Predictions of a model fitted to DFT for materials that may not exist

Crystal & Symmetry & Theory & Conduction-band effective mass [m_e] \\
\hline
orthorhombic SrLu$_2$O$_4$ & No. 63 & ML-r2SCAN+rVV10 & 0.6 \\
cubic ScAlF$_6$ & No. 225 & ML-r2SCAN meta-GGA & 11 \\
C28H22Ag2Br2O8 & P-1 & ML-r2SCAN+rVV10 & 6 \\
trigonal RbSrYCl$_6$ & No. 163 & ML-r2SCAN+rVV10 & 7 \\
orthorhombic Sc$_2$MoO$_6$ & No. 19 & ML-r2SCAN meta-GGA & 6 \\
orthorhombic In$_4$SnS$_7$ & No. 31 & ML-r2SCAN meta-GGA & 0.5 \\
Ra6Al2O8(O2) & I4/m & ML-HSE06 with spin-orbit coupling where it matters, over all directions & 1.1 \\
monoclinic Cs$_2$BiScO$_6$ & No. 14 & ML-r2SCAN meta-GGA & 0.9 \\
cubic Ra$_2$CaSeO$_6$ & No. 225 & ML-r2SCAN meta-GGA & 0.5 \\
GeI4 & Pna21 & ML-r2SCAN+rVV10 & 1.4 \\
TlBC9N3F5 & P21/c & ML-r2SCAN meta-GGA & 2.6 \\
monoclinic Nb$_2$WMoO$_{11}$ & No. 11 & ML-r2SCAN meta-GGA & 0.7 \\